Neural-network predictions for possibly hypothetical materials (not calculations):

[ML-r2SCAN] AgMgPd2Ge2 (#164): average speed of sound = 2.00 km s⁻¹
[ML-r2SCAN] Ba3Mg2Ga (#65): average speed of sound = 2.02 km s⁻¹
[ML-r2SCAN] BaMgPt2Ge2 (#164): average speed of sound = 2.21 km s⁻¹
[ML-r2SCAN] K3OsF7 (Cm): average speed of sound = 2.07 km s⁻¹
[ML-r²SCAN+rVV10] Sr5Cu2Bi5 (#12): average speed of sound = 1.96 km s⁻¹
[ML-r2SCAN] ordered W1.5Mo1.5ReSi8 (#47): average speed of sound = 5.25 km s⁻¹
[ML-r2SCAN] Zr2TiN2 (#71): average speed of sound = 4.85 km s⁻¹
[ML-r²SCAN+rVV10] AgMg2GaSe4 (#121): average speed of sound = 2.19 km s⁻¹
[ML-r2SCAN] Mg2CuAg7P4S4 (#123): average speed of sound = 2.37 km s⁻¹
[ML-r2SCAN] Sc4ZnFeCuRu3 (#1): average speed of sound = 3.08 km s⁻¹
[ML-r2SCAN] Mg3AlIn6Sn12N2 (P4/mmm): average speed of sound = 1.35 km s⁻¹
[ML-r2SCAN] MnNb2Al3CoPt3 (P4/mmm): average speed of sound = 2.98 km s⁻¹
[ML-r²SCAN+rVV10] Mg2Si2As3P (C2): average speed of sound = 3.58 km s⁻¹
[ML-r2SCAN] Hf4ZrTa2Pt2C5 (#194): average speed of sound = 3.22 km s⁻¹
[ML-r2SCAN] Zr14B43Mo8C (#191): average speed of sound = 6.28 km s⁻¹
[ML-r²SCAN+rVV10] La6Y6Po6P4RuRh (#119): average speed of sound = 2.52 km s⁻¹
[ML-r2SCAN] ScMgAu2Ge2 (P-6m2): average speed of sound = 2.34 km s⁻¹
[ML-r²SCAN+rVV10] AsSc5Te4 (#71): average speed of sound = 2.93 km s⁻¹
[ML-r2SCAN] YAl5B2 (#71): average speed of sound = 5.02 km s⁻¹
[ML-r2SCAN] Ba8Fe7CoNi8 (#194): average speed of sound = 1.74 km s⁻¹
[ML-r²SCAN+U] SrFe3(AsO4)(SO4)(OH)6 (#160): average speed of sound = 3.91 km s⁻¹
[ML-r2SCAN] Y2Mg2Zn2SiAs7 (#1): average speed of sound = 2.80 km s⁻¹
[ML-r2SCAN] Pd2SnAl (Fm-3m): average speed of sound = 1.91 km s⁻¹
[ML-r²SCAN+rVV10] AgInGeSe4 (#82): average speed of sound = 1.90 km s⁻¹
[ML-r2SCAN] Zr4AlC2S (#65): average speed of sound = 4.80 km s⁻¹
[ML-r²SCAN+U] Ra2TaNi2Bi2O11 (#225): average speed of sound = 3.22 km s⁻¹
[ML-r2SCAN] Sc5Al5BiTe2 (P-6m2): average speed of sound = 3.38 km s⁻¹
[ML-r2SCAN] Sc2Hf3N4 (#164): average speed of sound = 4.17 km s⁻¹
[ML-r2SCAN] Pt2TiS6 (#12): average speed of sound = 2.14 km s⁻¹
[ML-r2SCAN] Ta3TiS2Se2 (#156): average speed of sound = 3.01 km s⁻¹
[ML-r2SCAN] ZrRuIn5 (#123): average speed of sound = 2.52 km s⁻¹
[ML-r2SCAN] Y5Au4Cu (#123): average speed of sound = 2.17 km s⁻¹